Estimates, from a fitted model

# ML-estimated band gap [eV]; ML-estimated ion-clamped dielectric constant; ML-estimated nanoindentation hardness [GPa]
K₁.₂₅Cs₀.₇₅C₂H₂O₅: 4.5 2.37 1.56
TlCl0.9Br0.1: 3.2 4.89 0.159
Ga₁.₇Cu₀.₁S₂.₉: 2.7 5.4 3.43
Ag₀.₈Li₁.₂S: 2.4 5.1 0.94
Cd₀.₇Be₀.₃Te: 2.2 7.1 1.32
TlLi₀.₂₅Ag₀.₇₅S: 1.2 8.9 0.60
CrK₀.₀₂S₂Tl₀.₉₈: 0.8 10.3 2.17
Fe2 Lu1 Se2 Te6 Y3: 0.48 10.1 2.09
Li1 Se4 Si1 Tm1: 2.5 6.0 2.75
Cd1 K1 Pr1 Te3: 1.8 6.8 1.19
Al2 Cd3 F2 O5: 4.1 3.20 5.9
Be0.4Sr0.6GeP2: 1.6 9.4 7.2
Hg1 Sc2 Se4: 1.0 8.1 1.97
Se3 Tb2: 1.8 8.6 2.87
K3TaTe4: 1.9 4.96 0.79
Ni1 O4 Rh2: 1.8 6.6 9.3
Ba2Ge2.88Si0.12O8: 4.8 2.98 5.6
As2 K2 Sn1: 1.2 6.6 1.61
Cs₀.₀₂Rb₁.₉₈AgPS₄: 2.7 3.93 1.14
Cs4SnSe4: 2.5 3.91 0.86
Ag2 Se4 Si4 Te6 Zn1: 1.6 8.4 2.46
Y₀.₉₉₅Sm₀.₀₀₅PO₄ (I4₁/amd): 8.6 3.05 8.0
Br4 S1 Tl6: 2.1 5.9 0.253
Ba1 Co3 Ho6 O22 Sc5: 2.5 4.34 11.4